None of the values below was calculated or measured; each is a machine-learned estimate of what the named method would yield. Some random noise has been added.

In this work, the pair binding strength (energy by which the neutral pair lies below its separate neutral constituents) for an interstitial F atom and interstitial Hf in adjacent positions in the hexagonal La2O3 lattice at the estimated HSE06 level is 4.1 eV.
Property: binding energy (neutral pair relative to its separate neutral parts, positive if bound); system: one Pd atom in an interstitial position in the first coordination shell of the V_Hf defect in monoclinic HfO2; estimated HSE06 value: about 8.1 eV.
Next is bixbyite Y2O3 in which an empty O lattice site has captured the Cl_i defect (remark: all defects neutral), where estimated HSE06 puts the binding energy at 7.2 eV.
According to estimated HSE06, the neutral-state binding energy for the Nb interstitial directly beside Co at an interstitial site in zinc-blende InP equals about 1.88 eV.
The estimated HSE06 data give the pair dissociation energy (energy needed to split the neutral pair into isolated neutral defects) for the nearest-neighbour pair of a single Ag atom replacing Sn and interstitial F in rutile SnO2 as 1.0 eV.
In this work, the pairwise binding energy for a complex of the Ru interstitial and one Zr atom in an interstitial position at nearest-neighbour separation in SiC (F-43m) (remark: all defects neutral) at the estimated HSE06 level is about 2.8 eV.
The pair binding energy obtained with estimated HSE06 for an extra Zr atom between lattice sites as a nearest neighbour of Sn on the B sublattice in bulk hexagonal BN (remark: all defects neutral) is 3.1 eV.
Using estimated HSE06, we find that the neutral-pair binding energy (positive when the pair is more stable than its separate neutral parts) for HfSiO4 containing the Ge_Si substitutional defect and one Ge atom in place of a host Hf atom as nearest neighbours is 0.8 eV.
For the P_O substitutional defect next to the Al interstitial in crystalline InGaZnO4, with Ga and Zn ordered in rows, the pair dissociation energy (energy needed to split the neutral pair into isolated neutral defects) at the estimated HSE06 level of theory is 1.96 eV.
Estimated HSE06 predicts the binding energy for a complex of the Bi_Mo substitutional defect and a single Sc adatom at nearest-neighbour separation in monolayer MoTe2 (remark: all defects neutral) to be 1.6 eV.
